Rough figures, taken from calculations and perturbed at random

monoclinic HfO2 in P21/c, Sc on Hf's site next to Ti on Hf's site | approximate DFT-HSE06 (remark: the host may rearrange around Sc_Hf(+1)) | binding energy (positive if they attract) (Sc_Hf(+1) + Ti_Hf(+1) → Sc_Hf–Ti_Hf(+2)): 0.04 eV
c-Si, defect pair of substitutional Ga and substitutional B (GaSi–BSi) | approximate DFT-HSE06 | binding energy (positive if they attract) (Fermi level at the conduction band's bottom): -0.43 eV
4H-SiC in P63mc, Mg on Si's site next to vanadium (V, which isn't a vacancy) on Si's site | approximate DFT-HSE06 | binding energy (positive if they attract) (Mg_Si(0) + vanadium_Si(+1) → Mg_Si–vanadium_Si(+1)): 0.5 eV
cubic InP in F-43m, defect pair of an In monovacancy and an O dopant on a P site (VIn–OP) | approximate DFT-HSE06 (remark: O_P–v_In(+2) can rearrange into a lower defect; O_P–v_In can rearrange into a lower defect; the host may rearrange around O_P–v_In(+2)) | transition level above valence band (+2/0): 0.14 eV
θ-Al2O3, defect pair of a Ga dopant on an Al site and a Ga dopant on an Al site (GaAl–GaAl) | approximate DFT-HSE06 (remark: some electrons of Ga_Al–Ga_Al(-2) may be the host's own; the host may rearrange around Ga_Al–Ga_Al(-2)) | binding energy (positive if they attract) (Ga_Al(0) + Ga_Al(0) + 2 e⁻ → Ga_Al–Ga_Al(-2)): 0.14 eV
monoclinic ZrO2 in P21/c, defect pair of a Sr dopant on a Zr site and a Si dopant on a Zr site (SrZr–SiZr) | approximate DFT-HSE06 (remark: the host may rearrange around Si_Zr–Sr_Zr(0); the host may rearrange around Sr_Zr(0)) | binding energy (positive if they attract) (Si_Zr(0) + Sr_Zr(0) → Si_Zr–Sr_Zr(0)): 1.25 eV
rutile SnO2 in P42/mnm, defect pair of a Zn dopant on a Sn site and a Zn dopant on a Sn site (ZnSn–ZnSn) | approximate DFT-HSE06 (remark: the host may rearrange around Zn_Sn–Zn_Sn(-2)) | binding energy (positive if they attract) (Zn_Sn(-1) + Zn_Sn(-1) → Zn_Sn–Zn_Sn(-2)): 0.67 eV
zinc-blende GaP in F-43m, defect pair of a Mg dopant on a Ga site and a Cd dopant on a Ga site (MgGa–CdGa) | approximate DFT-HSE06 | binding energy (positive if they attract) (between neutral defects): 0.28 eV